# Neural-network predictions for known or invented materials

We ran ML-r2SCAN+rVV10 with HSE06 band edges on the Pt(110)/1L ZrS3 junction (remark: this method failed a lab check) and found that its electron injection barrier is 0.35 eV.
When monolayer PtS2 on Zn(10-10) is calculated with ML-r2SCAN+rVV10 with HSE06 band edges (remark: this method failed a lab check), the electron injection barrier is 0.78 eV.
When the Pt(100)/1L BiOI junction is calculated with ML-r2SCAN+rVV10 with HSE06 band edges (remark: this method failed a lab check), the electron injection barrier is -0.25 eV.
When the TiSe2/1L MoSe2 junction is calculated with ML-r2SCAN+rVV10 with HSE06 band edges (remark: this method failed a lab check), the electron injection barrier is 1.54 eV.